Calculated results with some random noise added

## 4H-SiC, +2 state of Ca interstitial
approximate r2SCAN results
energy barrier for diffusion (excluding formation) (within the (0 0 1) plane): 2.79 eV

## monoclinic ZrO2 [P21/c], vacancy of Zr next to interstitial H
approximate HSE06 results
remark: the host may rearrange around v_Zr–H_i(+1); the host may rearrange around v_Zr(0); v_Zr can rearrange into a lower defect
pair binding energy at total charge +1: 0.96 eV